A fitted model's guesses for materials that may not exist (not first-principles results)

Compound & Space group & Method & Result \\
\hline
Sc2Mo3Au4 & Pnma & ML-DFT (r2SCAN) & plasma frequency 2.43 eV \\
orthorhombic erbium nickel silicide (Er$_4$Ni$_3$Si) & Pmm2 & ML-DFT (r2SCAN) & plasma frequency 3.08 eV \\
NbFeRhGa & F-43m & ML-DFT (r2SCAN) & plasma frequency 2.64 eV \\
monoclinic scandium zinc arsenide (Sc$_4$ZnAs$_3$) & C2/c & ML-DFT (r2SCAN) & plasma energy in r2SCAN 2.30 eV \\
RhAl2 & Fm-3m & ML-DFT (r2SCAN) & plasma energy in r2SCAN 7.67 eV \\
orthorhombic intermetallic Y$_{10}$Al$_6$Zn$_4$Ga$_5$ & Cmmm & ML-DFT (r2SCAN) & plasma frequency 2.16 eV \\
rhombohedral Ca$_6$V$_2$Co$_4$Ge$_3$N$_{12}$ & R3m & ML-DFT (r2SCAN) & plasma frequency 1.17 eV \\
monoclinic nickel iridium germanide (NiIrGe$_2$) & P2$_1$/c & ML-r2SCAN+rVV10 & plasma frequency 2.95 eV \\
cubic ErSb (erbium monoantimonide) & Fm$\bar{3}$m & ML-r2SCAN+rVV10 & plasma frequency 2.48 eV \\
MoPd2Pt & I4/mmm & ML-DFT (r2SCAN) & plasma frequency 5.03 eV \\
trigonal La$_{13}$BiPt$_4$N$_2$O$_4$ & P$\bar{3}$c1 & ML-r2SCAN+rVV10 & plasma frequency 1.98 eV \\
orthorhombic SnTeSe & Pmm2 & ML-r2SCAN+rVV10 & plasma frequency 1.82 eV \\
hexagonal Mg$_2$MnZn$_2$PdPt$_2$ & P$\bar{6}$m2 & ML-DFT (r2SCAN) & plasma frequency 4.92 eV \\
orthorhombic Ag$_3$O$_2$(TeO$_4$) & Cmc2$_1$ & ML-DFT (r2SCAN) & plasma frequency 1.11 eV \\
MgPt2Zn2 & P4/nmm & ML-DFT (r2SCAN) & plasma frequency 5.68 eV \\
tetragonal intermetallic LaSc$_2$Pt$_3$ & P4/mmm & ML-DFT (r2SCAN) & plasma frequency 5.42 eV \\